1. CdBe3Po4 (I-42m): ML-r2SCAN meta-GGA compression modulus 46 GPa
2. ZnIn2SnBi4 (I-42m): ML-r2SCAN+rVV10 compression modulus 39 GPa
3. C8H8O14P2Sn4 (P2_1/c): ML-r2SCAN+rVV10 compression modulus 23 GPa
4. BeO12N2H10Br2 (P-1): ML-r2SCAN+rVV10 compression modulus 19 GPa
5. ZnRu63 (Fmm2): ML-r2SCAN meta-GGA compression modulus 339 GPa
6. LiSbB2O6 (P2_1/c): ML-r2SCAN meta-GGA compression modulus 94 GPa
7. Co4GeAs3 (Pm): ML-r2SCAN meta-GGA compression modulus 162 GPa
8. NiTc6Fe2Zn2Y (P4/mmm): ML-r2SCAN meta-GGA compression modulus 187 GPa
9. Y3Sc5Se12 (Ia-3d): ML-r2SCAN meta-GGA compression modulus 60 GPa
10. MgZnC2N4 (I2_12_12_1): ML-r2SCAN meta-GGA compression modulus 72 GPa
11. Ga3Rb5S7 (I4_1/a): ML-r2SCAN+rVV10 compression modulus 24 GPa
12. AlCu2Tm2 (Immm): ML-r2SCAN meta-GGA compression modulus 88 GPa